# Surrogate-model predictions for materials that may not exist (not calculations)

MgCu2SiSe4 (space group Pmn2_1), substitutional Li impurity at the Mg site; ML-DD-RSH-CAM (remark: further charges may be stable); charge-state transition level (0/−1) referenced to the VBM: 0.3 eV
ordered SnTe0.875S0.125 (space group P-1), Sn vacancy defect; ML-DFT-HSE06 (remark: further charges may be stable); charge-state transition level (0/−1) referenced to the VBM: 0.0 eV
ReTeS (space group R3m), interstitial H; ML-r2SCAN+rVV10 with HSE06 band edges (remark: further charges may be stable); charge-state transition level (0/−1) referenced to the VBM: 0.9 eV
LiSi2N3 (space group Cmc21), Co on Li's site; ML-DD-RSH-CAM (remark: further charges may be stable); charge-state transition level (0/−1) referenced to the VBM: 6.4 eV
CdSr3O4 (space group Cmmm), substitutional N impurity at the O site; ML-r2SCAN with HSE06 band edges (remark: further charges may be stable); charge-state transition level (0/−1) referenced to the VBM: 2.1 eV
ordered In0.875Al0.125As (space group F-43m), substitutional Co impurity at the In site; ML-DFT-HSE06 (remark: further charges may be stable); charge-state transition level (0/−1) referenced to the VBM: 0.0 eV
C6H12O2 (space group P-1), substitutional Cl impurity at the O site; ML-DFT-HSE06 (remark: further charges may be stable); charge-state transition level (0/−1) referenced to the VBM: 5.9 eV
Cs5Nb2S4Cl9 (space group Immm), Se on Cl's site; ML-DFT-HSE06 (remark: further charges may be stable); charge-state transition level (0/−1) referenced to the VBM: 1.2 eV